Neural-network predictions for materials that may not exist (not calculations):

- Ca4Sb2O(001) covered by LiO(10-10): ML-r2SCAN+rVV10 (remark: this method failed a lab check) work of separation (WoS) 0.76 J m-2
- CoSi(100) covered by hexagonal CdSe(10-10): ML-r2SCAN+rVV10 (remark: this method failed a lab check) work of separation (WoS) 1.13 J m-2
- TbZn(110) covered by Ti2AlN(0001): ML-r2SCAN+rVV10 (remark: this method failed a lab check) work of separation (WoS) 3.34 J m-2
- tetragonal HfO2(101) covered by InN(11-20): ML-r2SCAN+rVV10 (remark: this method failed a lab check) work of separation (WoS) 1.52 J m-2
- Bi2TeO6(010) covered by CuInTe2(110): ML-r2SCAN+rVV10 (remark: this method failed a lab check) work of separation (WoS) 0.88 J m-2
- AgScO2(0001) covered by Bi2Te2Se(0001): ML-r2SCAN+rVV10 (remark: this method failed a lab check) work of separation (WoS) 1.00 J m-2
- P41212 TeO2(101) on Fd-3m YIr2(110), fit 3: ML-r2SCAN+rVV10 (remark: this method failed a lab check) work of separation (WoS) 3.02 J m-2
- cubic PbTiO3(100) covered by ScS(100): ML-r2SCAN+rVV10 (remark: this method failed a lab check) work of separation (WoS) 1.87 J m-2